Compound & Functional & Remark & Formation energy [eV/atom] \\
\hline
amorphous Mo61Si25Sc14 oxide & ML-r2SCAN & a learned potential made the glass & -2.57 \\
glassy S₀.₆₁As₀.₂₆Ge₀.₁₃ & ML-r²SCAN+D3 & a learned potential made the glass & -0.15 \\
amorphous Si95La3Sc2 oxynitride with 22% N & ML-r2SCAN & a learned potential made the glass & -2.46 \\
glassy Te₀.₄₇Ge₀.₃Se₀.₂₃ & ML-r²SCAN+D3 & a learned potential made the glass & -0.01 \\